In place of calculations or measurements, all entries below give a machine-learned model's estimate of what the named method would yield. Some random noise has been added.

This section concerns the nearest-neighbour pair of the Na_i defect and interstitial F in orthorhombic Si2N2O, whose binding energy (cost of moving the two defects far apart, all species neutral) in ML-estimated HSE06 is about 4.5 eV.
Checked the ML-estimated HSE06 trap binding energy (last interstitial only, all species neutral, positive if trapped) for the Al3V complex in Si after capturing an interstitial Au atom and got 4.48 eV.
If you need the relaxed separation work for the CuAu(101)/FeB-type TiSi(210) interface after the addition of 0.41 ML of C (remark: not checked against measurements), ML-estimated r2SCAN gives 1.6 J/m2.
If ML-estimated r2SCAN+rVV10 is used for the Ta(110)-on-TiAl-ended antiperovskite-type Ti3AlN(001) interface carrying 7.4 atoms of B per square nanometre (remark: this method has passed no lab check, and failed one on pairs that react), the resulting relaxed work of separation is 4.85 J/m².
For Ag(111) bonded to TaN(10-11) (ε-TaN structure) with B at a dose of 1.0e15 cm^-2 in between (remark: not checked against measurements), the work of separation after relaxation at the ML-estimated r2SCAN level of theory is 0.9 J/m2.
The defect-pair binding energy that ML-estimated HSE06 assigns to one Sc atom in place of a host Si atom with an extra Ta atom between lattice sites as its nearest neighbour in SiGe (remark: all defects neutral) is about 2.2 eV.
Within ML-estimated HSE06, the defect-pair binding energy (all species neutral, positive for attraction) for Ca at a site normally held by Ga directly beside Cl substituting for Sb in zinc-blende GaSb comes to about 2.4 eV.
Property: interstitial detachment energy (cost of moving the added interstitial far from the cluster, all species neutral); system: a vacancy with four Si on neighbouring lattice sites in germanium after capturing an extra Pd atom between lattice sites; ML-estimated HSE06 value: 4.27 eV.
Within the ML-estimated HSE06 approximation, the neutral binding energy (referenced to the two isolated neutral defects, positive if pairing is favoured) for the Mo vacancy immediately neighbouring the Al_Mo substitutional defect in monolayer MoS2 takes the value 0.74 eV.
Question: For substitutional Sb and one Ba atom in place of a host Si atom side by side in Si (Fd-3m), what is the neutral binding energy (referenced to the two isolated neutral defects, positive if pairing is favoured) in ML-estimated HSE06? Answer: about 1.97 eV.
The short answer is that the ML-estimated HSE06 total cluster binding energy for a vacant site bordered by three Sn and one As in substitutional positions in Si (remark: all defects neutral) is 4.2 eV.
The ML-estimated HSE06 prediction for the incremental binding energy (separate cluster and interstitial minus the combined complex, all neutral) of Cr at an interstitial site attached to a vacant site bordered by three Mg in substitutional positions in silicon is 1.9 eV.
For monolayer MoS2 containing an added vanadium atom on top of the layer and one Nb atom adsorbed on the sheet as nearest neighbours, the neutral-pair binding energy at the ML-estimated HSE06 level of theory is 2.73 eV.
For the defect-pair binding energy for a single Ga atom replacing Y and the W interstitial side by side in bixbyite Y2O3 (remark: all defects neutral), the ML-estimated HSE06 value is about 2.0 eV.
The ML-estimated r2SCAN functional places the work of separation for Ag(111) in contact with ε-TaN-type TaN(10-11) across an interface containing B at an areal density of 10.2 nm^-2 (remark: not checked against measurements) at 1.01 J/m2.
Question: For GaN containing an interstitial O atom and Ta occupying one Ga site as nearest neighbours, what is the binding energy (cost of moving the two defects far apart, all species neutral) in ML-estimated HSE06? Answer: 2.92 eV.
